Estimates for ideal, clean interfaces

With estimated r2SCAN+rVV10, we obtain for Pm-3m LaZn(100) on P6/mmm ScB2(0001) a work of separation per unit area of 4.48 J/m2. Calculations on fcc Cu (110)/trigonal Ho2O2Se (01-11) with estimated r2SCAN+rVV10 (remark: this method failed a lab check: work of separation) yield a work of separation per unit area of 1.38 J/m2. Calculations on cubic LaSn3 (111)/tetragonal Ti5Si4 (100) with estimated r2SCAN+rVV10 yield a work of separation per unit area of 2.32 J/m2. With estimated r2SCAN+rVV10, we obtain for cubic ZnSe (110)/tetragonal Pb2ZrTiO6 (100) [perovskite (110)] a work of separation per unit area of 0.97 J/m2. With estimated r2SCAN+rVV10, we obtain for Fm-3m Rh2P(100) on Ima2 Ba2In2O5(100) (remark: this method failed a lab check: work of separation) a work of separation per unit area of 2.36 J/m2. With estimated r2SCAN+rVV10, we obtain for Fm-3m Al(100) on P-6m2 LiPd(10-11) a work of separation per unit area of 2.79 J/m2. Calculations on cubic SnTe (111)/cubic K2O (111) with estimated r2SCAN+rVV10 yield a work of separation per unit area of 1.09 J/m2. With estimated r2SCAN+rVV10, we obtain for Hf-terminated SrHfO3 (010) (orthorhombic perovskite type) covered by Sc (0001) (remark: this method failed a lab check: a work of adhesion's change between two substrates) an interface separation energy of 1.81 J/m2.